Surrogate-model predictions

Q: What does estimated HSE06 give for substitutional Na on the Hf sublattice beside F in place of one O atom in HfO2 (Pca21)?
A: The stabilization energy of the pair in F_O(+1) + Na_Hf(+1) → F_O–Na_Hf(+2) is 0.49 eV.